Within ML-r2SCAN, Mg2AgSi (space group I4/mmm, No. 139) is found to have a negative of the ratio of the real to the imaginary part of the permittivity at 633 nm of 0.50.

Ac2HPO2 (space group Cmcm) was studied in ML-r2SCAN, where its cell volume per atom equals 19.5 Å³/atom.

Within ML-r²SCAN+rVV10, Rb2Se3 (space group Cmc21) is found to have a net magnetic moment μ of 0.000 Bohr magnetons per atom.

BaSr(SO4)2 (space group C2/m, No. 12) was studied in ML-r²SCAN shifted to the HSE06 gap, where its ideal PCE at 0.5 μm absorber thickness (direct transitions only) equals 0.0 %.

Th2AuGe6 (space group Amm2) was studied in ML-r2SCAN, where its net magnetic moment μ equals 0.000 Bohr magnetons per atom.

Within ML-r2SCAN, Cd2Sn2As3P (space group C2, No. 5) is found to have a Θ_D from the first moment of the phonon DOS of 299 K.

Li7O2ICl2 (space group I4/mmm) was studied in ML-r²SCAN+rVV10 shifted to the HSE06 gap, where its index of refraction at 589 nm equals 1.82.

Within ML-r²SCAN+rVV10 and r²SCAN, SrGd2Se4 (space group Pnma, No. 62) is found to have a hole-polaron binding energy E_b of 53 meV.

ScTi4O5 (space group Immm, No. 71) was studied in ML-r2SCAN, where its ρλ figure of merit along the worst transport axis equals 64 ×10⁻¹⁶ Ω m².

Within ML-r2SCAN, DyMg2Ag3 (space group P4/mmm, No. 123) (remark: 4f moments left out) is found to have a net magnetic moment μ of 0.000 Bohr magnetons per atom.

BiB15Se16 (space group Cm) was studied in ML-r2SCAN, where its energy of zero-point lattice vibrations equals 72.9 meV atom⁻¹.

The point defect V_Si in Mg2SiSe4 (space group Pnma, No. 62) (defect formation energy minimized over growth conditions) was studied in ML-r²SCAN with HSE06 band edges (remark: further charges may be stable), where its formation energy E_f of the defect with charge +2 for a Fermi level at the top of the valence band equals 0.29 eV.